crystal; space group; case; functional; remark; result
LiScGe2Te6; Cc; (110) surface; ML-r²SCAN; -; surface energy 0.22 J/m^2
cubic BaF2(110) with a trigonal Si3N4(10-10) overlayer; -; -; ML-r2SCAN+rVV10 with HSE06 band edges; -; valence band offset of Si3N4 with respect to BaF2 3.69 eV
a-Si0.68Sc0.22Al0.1O1.63N0.14; -; -; ML-HSE; a learned potential made the glass; predicted energy gap including band tails 4.91 eV
GeHf2O8Zr; I-42m, no. 121; -; ML-r2SCAN+rVV10; -; electron effective mass m* 2.11 m_0
film of crystalline Pd3Zr on Al2O3; -; -; ML-r²SCAN; "a learned potential made the glass; this method failed a lab check"; effective gate work function φ_m,eff 4.34 eV
Mg2Ag3In2; R-3m; -; ML-r²SCAN; -; plasma frequency 6.63 eV
Ag2CeO6Te; R-3, no. 148; T = 300 K; ML-r2SCAN+U; -; k_L (no isotope scattering) 2.45 W/(m·K)
CsGe; C2/c, no. 15; -; ML-r²SCAN; -; m_h* 1.87 m_0
Hf5Si3/Si(110), with interfacial Mg; -; -; ML-r²SCAN; -; interfacial energy γ 0.90 J/m^2
Ag (elemental silver); -; dilute N dopant; ML-r²SCAN; -; E_sol relative to the pure solute element 2.74 eV
amorphous Fe80La15Nb5; -; -; ML-r²SCAN; a learned potential made the glass; E_form 0.16 eV per atom
Ba3Ca5Ge8PtRh6; I4/mmm, no. 139; -; ML-PBEsol + spin-orbit coupling; -; electron-phonon resistivity at 300 K 48 μΩ-cm
BaHf5La4O18Sr; Cm, no. 8; -; ML-r²SCAN; -; m_h* 3.5 m_0
amorphous P16Se84; -; -; ML-r²SCAN; a learned potential made the glass; dielectric constant κ (static) 9.5
Ag3STe; P21/c, no. 14; -; ML-r2SCAN+rVV10, quasi-harmonic to first order; -; r2SCAN-calculated average linear thermal expansivity at T = 300 K 17.0 ppm/K
Al2Mg3N4; C2/c, no. 15; -; ML-r²SCAN; -; average lattice thermal conductivity κ_L at 300 K without isotope scattering (Boltzmann transport equation, r2SCAN) 8.2 W/(m·K)
Pbam Ru5Si3(010) on I4/mmm HfH2(101); -; -; ML-r2SCAN+rVV10; this method failed a lab check; work of separation W_sep 3.44 J/m^2
Au2Ga2LaMg2; R-3m, no. 166; -; ML-r²SCAN; -; plasma frequency 4.78 eV
Ba2O8S2; Pm, no. 6; -; ML-r2SCAN+rVV10; -; bulk modulus B_0 51.8 GPa
amorphous Sc58Si42 oxide; -; -; ML-r2SCAN with HSE06's shift; "a learned potential made the glass; this method failed a lab check"; predicted E_g (Tauc) 5.88 eV
Si0.6875Ge0.3125/ZnSe0.6875Te0.3125, (110) orientation, at the in-plane lattice constant of Ge; -; -; ML-HSE06 + spin-orbit coupling; this method failed a lab check; valence band offset of Si0.6875Ge0.3125 with respect to ZnSe0.6875Te0.3125 0.55 eV
a-Al0.95La0.05O1.25N0.17; -; -; an ML model of a learned potential; -; density 3.23 g/cm^3
AgAlMn2O6; P1, no. 1; -; ML-r2SCAN+U; -; elastic shear modulus 67 GPa
a-Zr10Te81Se9 (at.%); -; -; ML-r2SCAN+rVV10; a learned potential made the glass; Young modulus 20.4 GPa